RbSb₃S₅ (P2₁/c) by ML-r2SCAN+rVV10 (remark: without LO-TO splitting) → highest zone-center phonon frequency 358 cm-1
interface between VPt₃ and Cd₂SeTe(001) by ML-DFT (r2SCAN) → interface energy 0.91 J/m²